Surrogate-model predictions

rhombohedral RbSmSe₂ (101̄4)/cubic K₂Pt (110) junction
functional: ML-estimated r²SCAN+rVV10
work of separation (WoS): 0.54 J/m2

cubic NbC (100)/β-Mo₂N (100) junction
functional: ML-estimated r²SCAN+rVV10
work of separation (WoS): 2.57 J/m2

hexagonal AuSn (101̄1)/orthorhombic Nb₅B₆ (010) junction
functional: ML-estimated r²SCAN+rVV10
work of separation (WoS): 3.26 J/m2

I4/mmm Bi2O2Se(101) on Fm-3m LaN(100)
functional: ML-estimated r²SCAN+rVV10
work of separation (WoS): 1.1 J/m2

trigonal SiTe₂ (101̄0)/cubic GaAs (100) junction
functional: ML-estimated r²SCAN+rVV10
remark: this method failed a lab check: work of separation
work of separation (WoS): 0.7 J/m2

tetragonal Ta₂B (211)/β-Mo₂N (101) junction
functional: ML-estimated r²SCAN+rVV10
work of separation (WoS): 5.35 J/m2

hexagonal Pm (0001)/cubic MgAu (110) junction
functional: ML-estimated r²SCAN+rVV10
work of separation (WoS): 2.17 J/m2

trigonal HfTe₂ (0001)/cubic AuZn (111) junction
functional: ML-estimated r²SCAN+rVV10
work of separation (WoS): 0.71 J/m2

fcc Ag (111)/orthorhombic TlI (001) junction
functional: ML-estimated r²SCAN+rVV10
remark: this method failed a lab check: work of separation
work of separation (WoS): 0.67 J/m2

P42/mnm CrO2(110) on Pbcn Mo2C(010)
functional: ML-estimated r²SCAN+rVV10
work of separation (WoS): 2.98 J/m2

I41/amd TiO2(112) on Fm-3m YN(100)
functional: ML-estimated r²SCAN+rVV10
work of separation (WoS): 0.87 J/m2

Pm-3m BaMoO3(100) on Fm-3m KF(100)
functional: ML-estimated r²SCAN+rVV10
remark: this method failed a lab check: work of separation
work of separation (WoS): 1.02 J/m2

cubic Cu₃Au (100)/orthorhombic HfSi₂ (010) junction
functional: ML-estimated r²SCAN+rVV10
work of separation (WoS): 4.34 J/m2

C15 YPt₂ (110)/MAX-phase Ti₂GaN (0001) junction
functional: ML-estimated r²SCAN+rVV10
work of separation (WoS): 4.58 J/m2

tetragonal WSi₂ (001)/hexagonal Sr (101̄1) junction
functional: ML-estimated r²SCAN+rVV10
work of separation (WoS): 2.38 J/m2

CsCl-type TbZn (111)/bcc W (110) junction
functional: ML-estimated r²SCAN+rVV10
work of separation (WoS): 3.65 J/m2

monoclinic Ir₄Si₅ (001)/orthorhombic CrB (010) junction
functional: ML-estimated r²SCAN+rVV10
work of separation (WoS): 4.64 J/m2

cubic Mo₃Ga (100)/hexagonal Ti₂InN (0001) junction
functional: ML-estimated r²SCAN+rVV10
work of separation (WoS): 4.62 J/m2

P-3m1 Sb2Te(0001) on Im-3m Ir3Ge7(110)
functional: ML-estimated r²SCAN+rVV10
work of separation (WoS): 1.18 J/m2

cubic SrCl₂ (111)/rhombohedral CdCl₂ (0001) junction
functional: ML-estimated r²SCAN+rVV10
work of separation (WoS): 0.19 J/m2

tetragonal InGaSb₂ (001) [zincblende (100)]/cubic InSb (100) junction
functional: ML-estimated r²SCAN+rVV10
work of separation (WoS): 1.57 J/m2

Fm-3m Pt(100) on R-3m RbLaS2(10-14)
functional: ML-estimated r²SCAN+rVV10
remark: this method failed a lab check: work of separation
work of separation (WoS): 1.61 J/m2

cubic ScAl₃ (111)/cubic PtSn₂ (111) junction
functional: ML-estimated r²SCAN+rVV10
work of separation (WoS): 1.5 J/m2

B2 TiRe (111)/hexagonal LaZn₅ (101̄0) junction
functional: ML-estimated r²SCAN+rVV10
work of separation (WoS): 3.94 J/m2